Estimated by a model fitted to DFT

estimated r²SCAN predicts that V(O)-mediated Se(O) diffusion in anatase titanium dioxide (q=+2) has a migration barrier of 2.16 eV.

estimated r²SCAN predicts that O migration by the interstitial mechanism in C (Fd-3m) (diamond-cubic, charge 0) has a migration barrier of 3.51 eV.

surrogate r²SCAN predicts that V(Au)-mediated P(Au) diffusion in fcc gold has a migration barrier of 0.29 eV.

ML-estimated r²SCAN gives Mo(i) diffusion in rutile germanium dioxide (q=+3) a migration barrier of 2.2 eV.

surrogate HSE predicts that P(i) diffusion in wurtzite beryllium oxide (q=+5) has a migration barrier of 3.53 eV.

ML-r²SCAN predicts that V(Si)-mediated Ba(Si) diffusion in orthorhombic nickel monosilicide has a migration barrier of 1.99 eV.

estimated r²SCAN gives V(Al)-mediated P(Al) diffusion in fcc aluminum a migration barrier of 0.95 eV.

estimated r²SCAN gives V(Ga)-mediated Sr(Ga) diffusion in zinc-blende gallium antimonide (q=-4) a migration barrier of 2.29 eV.

estimated r²SCAN predicts that W migration by the interstitial mechanism in Y2O3 (Ia-3) (bixbyite, charge +4) has a migration barrier of 2.21 eV.

ML-HSE gives Cl migration by the vacancy mechanism in SiC (F-43m) (3C, on C's site, paired with a vacancy of C, charge -1) a migration barrier of 4.03 eV.

ML-estimated HSE gives Ta(i) diffusion in zinc-blende boron arsenide (q=+2) a migration barrier of 2.87 eV.

estimated HSE gives Ti(i) diffusion in rhombohedral yttrium oxyfluoride (q=+4) a migration barrier of 2.21 eV.